Predictions of a model fitted to DFT for possibly hypothetical materials:

When the Cu₂Se₃Zn (031) surface in Imm2 is calculated with ML-r²SCAN+rVV10, the surface energy σ is 0.59 J/m2.